Surrogate-model predictions

ML-estimated r2SCAN+rVV10 predicts that WB(001) [I4_1/amd]/HoS(100) [Fm-3m] has a work per unit area to separate the interface into two free surfaces of 2 J/m2.
ML-estimated r2SCAN+rVV10 predicts that P-3m1 HfTe2(0001) on P63/mmc MoTe2(0001) (remark: this method failed a lab check: work of separation) has a work per unit area to separate the interface into two free surfaces of 0.3 J/m2.
ML-estimated r2SCAN+rVV10 predicts that Fe2O3(01-12) [R-3c]/Ca2Ta2O7(100) [Fd-3m] has a work per unit area to separate the interface into two free surfaces of 1.3 J/m2.
ML-estimated r2SCAN+rVV10 gives Ru(10-10) [P6_3/mmc]/CoGa3(111) [P4_2/mnm] a work per unit area to separate the interface into two free surfaces of 3.8 J/m2.
ML-estimated r2SCAN+rVV10 predicts that Pd3S(001) [Cmcm]/Sn(110) [I4_1/amd] has a work per unit area to separate the interface into two free surfaces of 2.6 J/m2.
ML-estimated r2SCAN+rVV10 gives Ti3Al(0001) [P6_3/mmc]/AcOCl(001) [P4/nmm] (remark: this method failed a lab check: work of separation) a work per unit area to separate the interface into two free surfaces of 0.8 J/m2.
ML-estimated r2SCAN+rVV10 gives MoP(0001) [P-6m2]/SnSe2(0001) [P-3m1] (remark: this method failed a lab check: work of separation) a work per unit area to separate the interface into two free surfaces of 3.5 J/m2.
ML-estimated r2SCAN+rVV10 predicts that CaO(100) [Fm-3m]/Pb3O4(100) [Pbam] has a work per unit area to separate the interface into two free surfaces of 0.8 J/m2.